Rough figures, taken from calculations and perturbed at random.

For a system consisting of the Zn$_{0.3125}$Cd$_{0.6875}$S/GaAs$_{0.9375}$Sb$_{0.0625}$ heterojunction on GaAs(110), the approximate HSE06+SOC VBO (Zn$_{0.3125}$Cd$_{0.6875}$S − GaAs$_{0.9375}$Sb$_{0.0625}$) is -1.54 eV.
The approximate r2SCAN (VASP, on a learned potential's structure, cutoff ev: 450, mesh ang: 32, semicore: True) value of the mean segregation energy ΔE$_{seg}$ per point defect for a Σ3(112) W grain boundary co-doped with H at interstitial position 3 and Si on the small-volume W site is -0.41 eV.
What does approximate r2SCAN+rVV10 with HSE06 band edges give for the CBO (TiO$_{2}$ − HfSiO$_{4}$) of the TiO$_{2}$(110) [P4$_{2}$/mnm]/zircon-type HfSiO$_{4}$(100) heterojunction? about -2.2 eV.
According to approximate HSE06 hybrid DFT, the pairing energy for neutral pair from neutral constituents (energy cost of separating the pair) for Ga on Mg's site next to Li on Mg's site in MgO (Fm-3m) equals about 6.45 eV.
Density functional theory with approximate HSE06 hybrid DFT puts the E$_{m}$ (3D) for vacancy-mediated B diffusion on the Si sublattice in diamond-cubic Si (q = 0, unpaired electrons: 1) at 2.8 eV.
Based on approximate r2SCAN meta-GGA, the (-/2-) charge transition level above the VBM for the (N$_{O}$ + N$_{O}$) complex in alpha-Al$_{2}$O$_{3}$ (R$\bar{3}$c) is estimated at about 3.25 eV.
Checked the approximate r2SCAN meta-GGA energy of the lowest-lying structure found with net charge 0 and pair distance 3.23 Å, referenced to the closest pair for the (Ag$_{Zn}$ + F$_{O}$) complex in wurtzite ZnO and got 0.48 eV.
Next is the (S$_{O}$ + Si$_{Ga}$) complex in beta-Ga$_{2}$O$_{3}$ (C2/m) (remark: S_O–Si_Ga(+7) may not be converged; S_O–Si_Ga(+5) has rearranged away from the named sites; S_O–Si_Ga(+5) may not be converged; the host may rearrange around S_O–Si_Ga(+5); the host may rearrange around S_O–Si_Ga(+7)), where approximate PBE0 puts the (7+/5+) charge transition level above the VBM at about 0.58 eV.
[approximate HSE06 hybrid DFT] The pairing energy for E$_{F}$ = E$_{v}$ + E$_{g}$/2 (energy cost of separating the pair) for Mg on Ga's site next to a vacancy of O in β-Ga2O3 (C2/m) is about 0.7 eV.
In the approximate HSE06 hybrid DFT description of the (Re$_{Mo}$ + H$_{i}$) complex in molybdenite (MoS$_{2}$) (P6$_{3}$/mmc) (remark: the donor level of Re_Mo is probably too deep), the pairing energy for neutral pair from neutral constituents (energy cost of separating the pair) is about 0.48 eV.
What does approximate HSE06 hybrid DFT give for the pairing energy for neutral pair from neutral constituents (energy cost of separating the pair) of the (Hf$_{Al}$ + Y$_{Al}$) complex in 2H-AlN? about 0.0 eV.
The approximate HSE06 hybrid DFT result for the pairing energy for neutral pair from neutral constituents (energy cost of separating the pair) of Ga on Hf's site next to Ga on Hf's site in HfZrO4 (Pc, an ordered alloy) (remark: the host may rearrange around Ga_Hf–Ga_Hf(0)) is about 1.23 eV.
The approximate r2SCAN meta-GGA number for the E$_{m}$ (3D) of Li migration by the interstitial mechanism in ZnS (F-43m, zinc-blende, charge +1) is about 0.61 eV.
